Properties predicted by machine learning for possibly hypothetical materials (not first-principles results)

When Ca2 Mg3 S6 Sr1 (C2/m) is calculated with ML-r2SCAN+rVV10, the bulk modulus is 68 GPa.

When the sillenite Bi$_{12}$TiO$_{20}$ (110) surface (from the bulk band edges) is calculated with ML-r²SCAN, the ionization energy is 5.7 eV.

When the GaAs$_{0.25}$P$_{0.75}$/In$_{0.0625}$Al$_{0.9375}$As heterojunction on InP(001) is calculated with ML-HSE06 + spin-orbit coupling (remark: this method failed a lab check), the hole barrier from the first layer into the second is 0.4 eV.

We ran ML-r2SCAN+rVV10 on the PbS(111)/GaSb(110) interface (remark: this method failed a lab check) and found that its work of separation is 0.4 J/m².

When KTb(C$_2$O$_4$)(SO$_4$)·H$_2$O (P2$_1$/c) is calculated with ML-r2SCAN+rVV10, the hole mass is 15 m_e.

When amorphous SiO2/HfO2 with an oxide layer of 50% In and 50% U is calculated with ML-r²SCAN (remark: a learned potential made the glass; this method failed a lab check; the HfO2 is largely crystalline), the threshold shift is -0.13 V.

When lead sulfite (Pnma) is calculated with ML-r²SCAN, the hole mass is 2.0 m_e.

We ran ML-r2SCAN with HSE06 band edges on a vacant As site in Al8 As7 Sb1 (F$\bar{4}$3m) (remark: further charges may be stable) and found that its transition level above valence band (+1/0) is 1.1 eV.

When SrY2O4 (Pnma) is calculated with ML-PBE0, the electronic permittivity is 3.6.

When the C1 Ga2 V6 (103) surface (Immm) is calculated with ML-r²SCAN, the surface energy is 2.5 J/m2.

When Ba5 Li5 S4 Te6 (P$\bar{4}$3n) is calculated with ML-r2SCAN+rVV10, the bulk modulus is 32 GPa.

We ran an ML model of a dielectric-dependent hybrid + spin-orbit coupling on the Y$_{0.5}$Bi$_{0.5}$GaO$_3$/KTa$_{0.75}$Nb$_{0.25}$O$_3$ heterojunction on SrTiO$_3$(001) (remark: this method failed a lab check) and found that its hole barrier from the first layer into the second is 1.0 eV.

When an Al$_3$Pt/HfSiO$_4$ gate stack is calculated with ML-r²SCAN (remark: a learned potential made the glass), the unrelaxed work of separation is 1.3 J/m².

We ran ML-r2SCAN+U and HSE06 on VO(SeO3) (P21/c) and found that its static permittivity is 9.

We ran ML-r2SCAN+rVV10 with HSE06 band edges on a vacant Se site in Ag8 Al1 Ga7 S8 Se8 (P1) (at the allowed chemical potentials that minimize its formation energy) (remark: further charges may be stable) and found that its formation energy with Fermi level in mid gap is 1.8 eV.

When the PO$_{1.82}$N$_{0.45}$/1L WSe$_2$ interface is calculated with ML-r2SCAN with hybrid band edges (remark: a learned potential made the glass; this method failed a lab check), the electron barrier is 2.1 eV.

We ran ML-r²SCAN on O6 Rb1 Re1 Sr2 (P2$_1$/c) and found that its energy of formation is -2.5 eV/atom.

When Al4 Fe3 Ir9 Zr8 (P6$_3$/mmc) is calculated with ML-PBEsol, the phonon-limited resistivity at 300 K is 146 μΩ cm.

When magnesium titanate (P2$_1$/c) is calculated with ML-r²SCAN, the electronic permittivity is 4.5.

When the Ag1 Bi1 Nb6 (312) surface (Pm$\bar{3}$) is calculated with ML-r²SCAN, the work function is 3.9 eV.

We ran ML-r²SCAN on Sc2Cr3BiO9 (R-3c) and found that its shear modulus is 92 GPa.

When Mn1 O7 P2 Ra1 (P$\bar{1}$) is calculated with ML-HSE06, the predicted band gap is 5.4 eV.

We ran an ML model of a dielectric-dependent hybrid + spin-orbit coupling on the Ba$_{0.5}$Sr$_{0.5}$Zr$_{0.25}$Ge$_{0.75}$O$_3$/NaTaO$_3$ heterojunction on NaTaO$_3$(001) (remark: this method failed a lab check) and found that its hole barrier from the first layer into the second is 0.5 eV.

When the Ga1 In2 P3 (116) surface (I$\bar{4}$m2) is calculated with ML-r²SCAN, the ionization energy is 5.4 eV.

When 1L BiOBr supported on CoSi$_2$(110) is calculated with ML-r2SCAN+rVV10, the unrelaxed work of separation is 0.3 J/m².

When the (11-20) surface of CdHf2Zr2N3 (P63/mmc) is calculated with ML-r²SCAN, the work function is 3.3 eV.

We ran ML-r2SCAN with HSE06 band edges on a W-on-Sr antisite defect in Ba2 O6 Sr1 W1 (R$\bar{3}$) (at the allowed chemical potentials that minimize its formation energy) (remark: further charges may be stable) and found that its formation energy with Fermi level in mid gap is -2.7 eV.

When Cd1 S4 Sc2 (Fd$\bar{3}$m) is calculated with ML-r²SCAN, the static permittivity is 15.

We ran ML-r²SCAN on In4 O7 Sr1 (C2/c) and found that its mean linear thermal expansion at 300 K is 3 ppm/K.

We ran ML-r2SCAN+rVV10 on amorphous Si74Sn26 oxide (remark: a learned potential made the glass) and found that its density is 3.2 g/cm³.

We ran ML-r2SCAN with HSE06 band edges on a Sr$_5$Si$_3$ contact to BAs(110) (remark: this method failed a lab check) and found that its electron barrier is 1.5 eV.

We ran ML-r2SCAN+rVV10 on the Os(0001)–scheelite-type CaMoO$_4$(112) interface (remark: this method failed a lab check) and found that its work of separation is 1.0 J/m².